compound, space group, system, theory, remark, result
"amorphous gallium-germanium-tellurium-selenium (13 at.% Ga, 19 at.% Ge, 14 at.% Te and 54 at.% Se)", -, -, ML-r2SCAN+rVV10, a learned potential made the glass, gravimetric density 4.61 g cm⁻³
tetragonal Cu₄Au₅Al, P4/mmm, -, ML-DFT (r2SCAN), -, ħω_p 7.77 eV
Nb2Se3, C2/m, -, ML-optB86b-vdW, -, formation energy per atom -0.90 eV atom⁻¹
monoclinic Sc₃PbB₅, Cm, -, ML-DFT (r2SCAN), -, formation energy per atom -0.72 eV atom⁻¹
rhombohedral Lu₂Te₂S, R3̄m, -, ML-rev-vdW-DF2, -, estimated electronic band gap 0.56 eV
SrCu3Ti4O12, Im-3, "Cu and Ti on each other's sites, charge: 0", ML-DFT (r2SCAN), -, E_f (close antisite pair) 1.31 eV
amorphous Cu47In35Zn18 oxide, -, -, ML-r2SCAN+rVV10, a learned potential made the glass, E 90 GPa
triclinic Tl₂Se₂O₇, P1, gadolinium-on-thallium substitution, ML-hybrid DFT (HSE06), further charges may be stable; 4f levels left out, trap level E_t − E_v (+/0) 2.47 eV
"AlCa in contact with HfSiO₄, with 2 O/nm² at the interface", -, -, ML-DFT (r2SCAN), a learned potential made the glass; this method failed a lab check, EWF 3.72 eV
tetragonal CaCu₂Al₂ (001) surface, I4/mmm, -, ML-DFT (r2SCAN), -, surface energy 1.25 J/m^2
Ag2Zn5Al, Pbam, -, ML-hybrid DFT (HSE06), -, estimated electronic band gap 0.00 eV
Zr₅Ge₃/InGaAs₂(110) Schottky junction, -, -, ML-DFT (r2SCAN), -, interface energy per unit area 0.16 J/m^2
hexagonal CaPt₅ (112̄1) surface, P6/mmm, -, ML-DFT (r2SCAN), -, E_vac − E_F 4.85 eV
hexagonal NaIrS₂, P6₃/mmc, -, ML-r2SCAN+rVV10, -, shear modulus G 44.7 GPa
triclinic ScGaGeRu (101̄) surface, P1̄, -, ML-DFT (r2SCAN), -, E_vac − E_F 3.88 eV
cubic TlGa₂₆SbAs₂₆, F4̄3m, -, ML-hybrid DFT (HSE06), -, estimated electronic band gap 0.89 eV
tetragonal Ba₄Sn₃O₁₀, I4/mmm, promethium-on-barium substitution, ML-r2SCAN with HSE06 band edges, further charges may be stable; 4f levels left out, trap level E_t − E_v (+/0) 3.13 eV
BaAgP(0001) on CdGeAs₂(110), -, -, ML-r2SCAN+rVV10, this method failed a lab check, work of separation (WoS) 0.81 J/m^2
cubic Ag₃Co₇, Im3̄m, -, ML-DFT (PBEsol), -, incompressibility 171 GPa
triclinic Mg₂Co₃O₈, P1̄, -, ML-DFT (r2SCAN), -, "average LTC at 300 K excluding isotope scattering, from r2SCAN Boltzmann transport calculations 19.1 W m-1 K-1"
Mg3Sc16Ta28Pd9, P-3m1, -, ML-DFT (r2SCAN), -, shear modulus G 49 GPa
hexagonal HfRuGe (112̄1) surface, P6̄2m, -, ML-RPBE, -, E_ads(H) from RPBE -0.92 eV
amorphous SiO₂/HfO₂ gate stack with 75% Y–25% Ac oxide dipole layer, -, -, ML-DFT (r2SCAN), a learned potential made the glass; this method failed a lab check; the HfO2 is largely crystalline, ΔVt -0.459 V
GaAs/Si on Cd0.625Mg0.375S(110), -, -, ML-HSE06 + spin-orbit coupling, this method failed a lab check, conduction band offset ΔE_c (positive if lower in GaAs) -0.19 eV
hexagonal ScAlO₃ (112̄0) surface, P6₃cm, -, ML-DFT (r2SCAN), -, ionization energy 6.60 eV
orthorhombic AgCrZrS₄ (110) surface, Imma, from the bulk band edges, ML-hybrid DFT (HSE06), -, ionization energy 6.01 eV
cubic ZnSi₆₄, P4̄3m, -, "ML-r2SCAN, quasi-harmonic to first order", -, mean linear thermal expansion coefficient at 300 K from r2SCAN 3.4 ppm/°C
triclinic Re₂TeSe₂S, P1̄, -, ML-r2SCAN+rVV10, -, CBM effective mass 0.71 mₑ
a-Si-Zn-O (cation ratio Si:Zn = 74:26), -, -, ML-r2SCAN with HSE06's shift, a learned potential made the glass; this method failed a lab check, estimated band gap energy by the Tauc method 4.90 eV
ZnTe(110) on Al₄SiC₄(101̄0), -, -, ML-r2SCAN+rVV10, this method failed a lab check, work of separation (WoS) 1.11 J/m^2
SnP, C2/m, Si on P's site, ML-DD-RSH-CAM, further charges may be stable, trap level E_t − E_v (0/-) 0.01 eV
CuCa in contact with HfO₂, -, -, ML-DFT (r2SCAN), a learned potential made the glass, unrelaxed work of separation 2.55 J/m^2